Estimates, from a fitted model

Columns: ML-estimated highest optical phonon frequency [cm⁻¹]; ML-estimated Youngs modulus [gigapascals]; ML-estimated bulk modulus [GPa]; ML-estimated volume per atom [Å³]
Y2MgRuO6 | 690, 190, 164, 11.5
Y2BaSnO6 | 705, 181, 142, 14.3
Nb5Pt3Si | 392, 266, 244, 16.2
Cr3MgO4F3 (R3, rhombohedral) | 694, 184, 142, 10.6
Br4PdRb2 (P4/mmm, tetragonal) | 241, 16.0, 12.1, 37
Zr(RuO4)2 (P213, cubic) | 918, 71, 65, 16.2
NaVOF4 | 976, 36.6, 22.3, 13.6
Sm2O2(CN2) | 1869, 78, 118, 15.0